Assume the ML-estimated transverse acoustic velocity of CrSnO3 is 3.42 mm/μs.

Assume the ML-estimated bulk modulus K of NiNbZrV is 150 GPa.

Assume the ML-estimated Debye θ of K2CuAg2F6 is 220 K.

Assume the ML-estimated band gap E_g of Sb0.54Bi0.46SeI is 1.66 eV.

Assume the ML-estimated mean atomic volume of Sr2F2Zn2OS2 is 16.77 Å³/atom.

Assume the ML-estimated formation enthalpy of Rb2YbO3 is -2.51 eV/atom.

Assume the ML-estimated refractive index n of BaCa3B2WO10 is 1.89.

Assume the ML-estimated melting point of K2CoI6 is 546 kelvin.

Assume the ML-estimated band gap E_g of LaCuRhS4 is 0.75 eV.

Assume the ML-estimated band gap E_g of In3As7 is 0.95 eV.

Assume the ML-estimated work function Φ of Te2.5Bi4Se0.5 is 4.7 eV.

Assume the ML-estimated band gap E_g of MgTa2TiO8 (P2/c) is 3.67 eV.